Estimates, from a fitted model

Table. ML-estimated thermal conductivity [W/mK].
Au2Al9: 45.8
Cd3AlP3: 2.32
ZrAs2S7: 1.88
CoGeI: 3.06
NaPrEuH2O2 [I4/mmm]: 2.54
ScSr2Cl7: 1.10
CeFe4Sb9.6S2.4 [Im-3]: 1.73
InAs0.12Sb0.88: 5.8
Pd3Hf3As4: 2.54
Ga3GdCa4O10: 2.45
Hg2Se3: 0.68
IK4LiO22Ti8: 2.02
ZnSiP1.8As0.2 [I-42d]: 13.4
Bi3AsS3: 0.64
Fe5La3O12 [Ia-3d]: 4.71
Ag3Ga3CsB3O11: 1.62
Na3In2Br3I6: 0.444
BiCuSeCl2 [Cmcm]: 0.82
Ga2Ba3Sb4: 1.11
Lu6BaS10: 1.58
MnLuSe3: 1.55
Zn2K2Te3: 1.02
Cd0.84Sr0.16F2: 1.60
PrTbO3: 2.02
AgBaK2I2Br3: 0.349
Pt0.2Ge2.8N3.71S0.22: 14.2
MoSe0.85S1.15: 39.0
MgAs: 2.34
Ga2Ru0.99Ir0.01: 6.7
Zn0.52Be0.48Se: 8.7
Zr1.12Ir0.245Os0.735Sb0.9: 5.3
AgTa0.7Nb0.3O3: 1.87